# Output of a DFT surrogate for materials that may not exist (not first-principles results)

Crystal & Space group & Theory & Predicted E$_{g}$ [eV] \\
\hline
HgMgTe$_{2}$ & P$\bar{4}$m2 & ML-r²SCAN+rVV10 & 1.0 \\
HgCd$_{2}$SeS$_{2}$ & I$\bar{4}$m2 & ML-r²SCAN+rVV10 & 0.6 \\